A fitted model's guesses (not first-principles results).

Calculations on Hf1 O7 Ta2 (space group Pnma) with ML-r2SCAN yield an electronic permittivity of 4.8.